# Estimates from a network trained on simulations for known or invented materials (not simulated directly)

* Ba$_{3}$SrGa [C2/m, monoclinic]: ML-r2SCAN K$_{0}$ 11.3 GPa